Calculated results with some random noise added

- monoclinic HfO2 [#14], Lu_Hf–Ti_Hf pair: approximate hybrid DFT (HSE06) triple acceptor level (2−/3−) above E_v 5.91 eV
- α-quartz SiO2 [#154], C_O–Cu_i pair: approximate hybrid DFT (HSE06) donor level (1+/0) above E_v 2.58 eV
- baddeleyite (ZrO2), Ge_Zr–Sc_Zr pair: approximate hybrid DFT (HSE06) transition level (1−/3−) above E_v 3.6 eV